Neural-network predictions for materials that may not exist (not simulated directly)

Crystal	Theory	Ev(RbLaO2) - Ev(LaCuO2) [eV]
R-3m RbLaO2(0001) on R-3m LaCuO2(01-12)	ML-r2SCAN+rVV10 with HSE06 band edges	2.60